ML-r2SCAN meta-GGA predicts that ScIr2 on an InAlAs2(001) substrate has a γ_int of 0.44 J m-2.
ML-r2SCAN meta-GGA predicts that PtMg on a SiGe(001) substrate has a γ_int of 0.42 J m-2.
ML-r2SCAN meta-GGA gives HfSn on a Si(110) substrate a γ_int of 0.29 J m-2.
ML-r2SCAN meta-GGA predicts that NbPt2 on ZnO(0001) has a γ_int of 0.57 J m-2.
ML-r2SCAN meta-GGA gives VSi2 on a CdZnTe2(001) substrate a γ_int of 1.67 J m-2.
ML-r2SCAN meta-GGA predicts that Ti5Si3 on an AlGaAs2(110) substrate has a γ_int of 0.84 J m-2.
ML-r2SCAN meta-GGA predicts that IrTe2 on a 6H-SiC(000-1) substrate has a γ_int of 1.03 J m-2.
ML-r2SCAN meta-GGA gives YGa6 on diamond(111) a γ_int of 2.83 J m-2.
ML-r2SCAN meta-GGA predicts that OsB2 on a Si(111) substrate has a γ_int of 1.20 J m-2.
ML-r2SCAN meta-GGA predicts that CoGa on BeTe(001) has a γ_int of 0.92 J m-2.
ML-r2SCAN meta-GGA predicts that Hf2Si on GaN(000-1) has a γ_int of -1.23 J m-2.
ML-r2SCAN meta-GGA gives Pt3Si on an InAs(110) substrate a γ_int of 0.53 J m-2.
ML-r2SCAN meta-GGA gives FeNi on a β-Ga2O3(100) substrate a γ_int of 2.67 J m-2.
ML-r2SCAN meta-GGA predicts that Co on a Si(110) substrate has a γ_int of 0.60 J m-2.
ML-r2SCAN meta-GGA gives CoGa on a ZnS(110) substrate a γ_int of 1.00 J m-2.
ML-r2SCAN meta-GGA predicts that Rh2Co on a diamond(110) substrate has a γ_int of 4.00 J m-2.